Machine-learning estimates, not calculations

{"compound": "monoclinic HfO2", "space_group": "#14", "system": "nearest-neighbor La_{Hf}–Mo_{Hf} pair", "method": "ML-predicted DFT-HSE06", "remark": "shallow levels aren't counted", "Ec − ε(+/0) [eV]": 2.85}
{"compound": "zircon-type HfSiO4", "system": "nearest-neighbor Ag_{Si}–Ge_{Si} pair", "method": "ML-estimated DFT-HSE06", "remark": "shallow levels aren't counted", "ε(3-/5-) − Ev [eV]": 6.69}
{"compound": "hexagonal BN", "system": "nearest-neighbor Ba_{B}–Si_{B} pair", "method": "estimated DFT-HSE06", "remark": "shallow levels aren't counted", "ε(2+/+) − Ev [eV]": 0.78}
{"compound": "CuAu-type In0.5Ga0.5As", "system": "nearest-neighbor La_{Ga}–Fe_{i} pair, an ordered alloy", "method": "ML-predicted DFT-HSE06", "remark": "shallow levels aren't counted", "ε(+/0) − Ev [eV]": 0.57}
{"compound": "cubic Sc2O3", "space_group": "Ia-3", "system": "vacancy of O next to interstitial C", "method": "ML-predicted DFT-HSE06", "association energy (positive if bound) for (Va_{O}-C_{i})⁰ from Va_{O}⁺ + C_{i}⁻ [eV]": 2.71}
{"compound": "wurtzite ZnO", "space_group": "#186", "system": "nearest-neighbor As_{O}–Ga_{Zn} pair", "method": "ML-DFT-HSE06", "association energy (positive if bound) for (As_{O}-Ga_{Zn})⁺ from As_{O}⁰ + Ga_{Zn}⁺ [eV]": 0.26}
{"compound": "antiferrodistortive SrTiO3", "system": "nearest-neighbor Fe_{Ti}–Cu_{i} pair", "method": "ML-estimated DFT-HSE06", "remark": "shallow levels aren't counted", "ε(3+/2+) − Ev [eV]": 0.67}
{"compound": "α-quartz SiO2", "space_group": "#154", "system": "nearest-neighbor Al_{Si}–Li_{i} pair", "method": "ML-DFT-HSE06", "association energy (positive if bound) for (Al_{Si}-Li_{i})⁰ from Al_{Si}⁻ + Li_{i}⁺ [eV]": 1.28}